Machine-learning estimates, not calculations

We ran estimated HSE06 on the nearest-neighbour configuration of La substituting for Ga and Al substituting for Ga in zinc-blende GaAs (F-43m) and found that its binding energy (attraction positive) for Al_Ga(0) + La_Ga(0) → Al_Ga–La_Ga(0) is 0.05 eV.

We ran surrogate HSE06 on interstitial carbon next to a sodium atom at an interstitial site in silicon (remark: shallow levels aren't counted) and found that its position of the +1/0 level above the VBM is 0.59 eV.

We ran surrogate HSE06 on one Si atom in place of a host S atom immediately neighbouring a single Na interstitial in zinc-blende ZnS (F-43m) and found that its binding energy of the -1 complex is 1.22 eV.

When mobile interstitial Pd carrying total charge +2 in bulk hexagonal BN is calculated with ML-estimated HSE06, the diffusion barrier is 0.46 eV.

When Si-site O with an adjacent Si vacancy in TiSi2 (Fddd) (C54) is calculated with estimated r2SCAN, the activation energy for migration is 1.2 eV.

When In hopping via vacancies in SiC (F-43m) (3C, on C's site, paired with a vacancy of C, charge +1) is calculated with ML-estimated HSE06, the migration barrier is 7.39 eV.

We ran surrogate HSE06 on an interstitial Cu atom immediately neighbouring interstitial N in MgO (Fm-3m) and found that its binding energy associated with Cu_i(+2) + N_i(+1) → Cu_i–N_i(+3) is -0.34 eV.

When N on C's site next to Si on C's site in C (Fd-3m) is calculated with ML-predicted HSE06, the binding energy of the 0 complex is 1 eV.

We ran ML-HSE06 on Se at a site normally held by O with the Mn_i defect as its nearest neighbour in wurtzite ZnO (P63mc) (remark: shallow levels aren't counted) and found that its ε(+1/0) measured down from the conduction band edge is 0.32 eV.

We ran estimated HSE06 on C at a site normally held by O and an interstitial Fe atom side by side in o-HfO2 (Pca21) and found that its fixed-charge binding energy for C_O(+1) + Fe_i(+1) → C_O–Fe_i(+2) is 1.38 eV.

We ran ML-r2SCAN on the Zr_Cd–V_Cd complex [0] in CdTe (zinc-blende) and found that its energy barrier for diffusion (excluding formation) is 1.33 eV.

We ran ML-HSE06 on Ge_int, q = 0 in GaP (zinc-blende) and found that its migration energy is 0.81 eV.

We ran ML-estimated HSE06 on one P atom in place of a host O atom and a single Re atom replacing Si side by side in α-quartz SiO2 (P3221) (remark: shallow levels aren't counted) and found that its +1/0 charge-state transition energy above the VBM is 3.51 eV.

We ran ML-estimated HSE06 on Zn on the Al sublattice as a nearest neighbour of one C atom in place of a host O atom in θ-Al2O3 (C2/m) (remark: shallow levels aren't counted) and found that its transition level above valence band (+5/+4) is 0.29 eV.

When interstitial Ga as a nearest neighbour of Cl on the N sublattice in wurtzite GaN (P63mc) is calculated with ML-estimated HSE06, the binding energy (positive if they attract) (between neutral defects) is 0.68 eV.

When a complex of substitutional Li on the Hf site and one S atom in place of a host O atom at nearest-neighbour separation in HfZrO4 (Pc) (an ordered alloy) is calculated with ML-HSE06 (remark: shallow levels aren't counted), the thermodynamic charge transition level (+5/+3) from the valence band is 1.31 eV.